These calculated values have been blurred a little, so none is exact.

For substitutional Mn on the Al or Ga site at the Al0.25Ga0.75N/GaN(0001) heterointerface (incorporated dose: 2.85x10^14 at/cm2), the shift of the band offsets (Al0.25Ga0.75N less GaN) expected from approximate DFT-r2SCAN is 0.1 eV.
In approximate r2SCAN+rVV10 with HSE06 band edges, the hole barrier from the lower sheet into the upper associated with WSe2 on PtSeS (remark: this method failed a lab check: barrier for holes) is -1.4 eV.
Applied to P3_121 Se(10-10) deposited on Pm-3m BaSnO3(100), approximate r2SCAN+rVV10 with HSE06 band edges gives the valence offset (film less substrate) as 1.2 eV.
Modelling Si on the Zr site adjacent to Si on the Zr site in m-zirconia (remark: some electrons of Si_Zr–Si_Zr(-2) may be the host's own) with approximate DFT-r2SCAN, one finds that the transition level above valence band (0/-2) is about 3.6 eV.
What does approximate DFT-r2SCAN give for the segregation energy at the deepest site of Ru with Fe in solid solution (800 K)? about -0.25 eV.
The entry for S substituting for Si in atomic layer 1 (site 4, coordinated by 3 Ti, 1 Ge and 2 Si) in sample 21 of an amorphous Ti0.50(Si,Ge)0.50 contact on Si0.5Ge0.5 records the approximate r2SCAN (VASP, relaxed) shift of the electron barrier as 0.0 eV.
The approximate DFT-HSE06 data give the migration barrier (in all three dimensions) for Ga migration by the vacancy mechanism in SiC (F-43m, 3C, on Si's site, paired with a vacancy of Si, charge -2, unpaired electrons: 3) (remark: The lowest form has the vacancy as far from the guest as the definition allows, so they may repel, and be kept together only by the definition; If the spin changes on the way, to 1 unpaired electrons, the barrier in r2SCAN could be as low as 3.69 eV; If the spin changes on the way, to 1 unpaired electrons, the barrier in HSE06 could be as low as 3.60 eV) as about 3.9 eV.
If approximate DFT-HSE06 is used for Sc on the Hf site adjacent to S on the O site in baddeleyite-type hafnium oxide (remark: the host may rearrange around S_O–Sc_Hf(+7); S_O–Sc_Hf(+7) may not be converged; S_O–Sc_Hf(+5) may not be converged; a level of S_O–Sc_Hf may be missing), the resulting transition level below conduction band (+7/+5) is 5.22 eV.
Going by approximate DFT-r2SCAN, the top of the highest hop in which the guest moves for V(Se)-mediated Cl(Se) diffusion in zinc selenide (ZnSe) (F-43m, zinc-blende, 3+ charge state) (remark: The guest and the vacancy have formal charges of one sign, so they may repel, and be kept together only by the definition) should be 0.30 eV.
The approximate DFT-r2SCAN value of the energy relative to the main interface site (in place of Si, in the interior of Si0.5Ge0.5) for carbon occupying Ge or Si lattice sites at the interface of Si0.5Ge0.5 on (111)-oriented silicon (incorporated dose: 1.95x10^14 at/cm2) (remark: the alloy is an ordered stand-in) is about 0.16 eV.
The approximate DFT-r2SCAN data give the lowest energy found relative to the nearest pair (charge 0, 3.85 Å apart) for substitutional B adjacent to substitutional As in c-silicon as about -0.08 eV.
According to approximate DFT-r2SCAN, the transition level above valence band (-1/-2) for Si on the Hf site adjacent to Al on the Zr site in ordered Hf0.5Zr0.5O2 (Pc, ordered alloy structure) (remark: some electrons of Al_Zr–Si_Hf(-2) may be the host's own) equals 4.6 eV.
